The numbers that follow are not calculations or measurements: all are machine-learned estimates of what the specified method would give. Some random noise has been added.

The binding energy (positive if they attract) (between neutral defects) for a vacancy of Ge next to interstitial Zr in diamond-cubic Ge (Fd-3m), according to ML-estimated DFT-HSE06, is 2.7 eV.
Using ML-estimated DFT-HSE06, we find that the neutral-interstitial binding energy for an extra chlorine atom between lattice sites added to a vacancy decorated with three In on adjacent substitutional sites in diamond-cubic Ge (Fd-3m, #227) is 3.4 eV.
The ML-estimated DFT-HSE06 value of the binding energy (positive if they attract) (between neutral defects) for Sn on Si's site next to interstitial W in diamond cubic Si (Fd-3m) is 0.28 eV.
The ML-estimated DFT-HSE06 functional places the interstitial detachment energy (cost of moving the added interstitial far from the cluster, all species neutral) for the Ta_i defect attached to the vacancy-centred C2V cluster in α-Ge at 5.7 eV.
